# ML estimates for real and hypothetical materials

amorphous Mg59Se41 oxynitride with 13% N
functional: an ML model of a learned potential
mass density ρ_m: 3.56 g/cm³